MoV2NbO6 [R3, rhombohedral] / ML-r²SCAN+U / effective mass of a hole (m*h) 7.4 m_0
amorphous Hf52Nb27Si21 oxide / ML-r²SCAN with HSE06's shift (remark: a learned potential made the glass; this method failed a lab check) / estimated Eg (Tauc) 4.47 eV
Pm-3m TmMg(110) on I-42d CuAlS2(110) / ML-r²SCAN+rVV10 with HSE06 band edges (remark: this method failed a lab check; 4f levels left out) / n-SBH 1.02 eV
amorphous 69.9SiO2-22.6ZnO-4.8La2O3-2.7B2O3 (mol%) / ML-r²SCAN with HSE06's shift (remark: a learned potential made the glass; this method failed a lab check) / estimated Eg (Tauc) 5.92 eV
amorphous 28.2La2O3-38.5WO3-33.3SiO2 (mol%) / ML-r²SCAN+rVV10 (remark: a learned potential made the glass) / formation energy -3.09 eV per atom
Au2PtNi [R3m, rhombohedral] / ML-r2SCAN meta-GGA / formation enthalpy 0.02 eV per atom
Rh2Sn on ZnO(0001) / ML-r²SCAN with HSE06 band edges (remark: this method failed a lab check) / n-SBH -0.04 eV
Cd2HgTe3 [Cc, monoclinic], Hg antisite on the Te site (Hg_Te) / ML-DD-RSH-CAM (remark: further charges may be stable) / (0/1-) CTL above the VBM 1.29 eV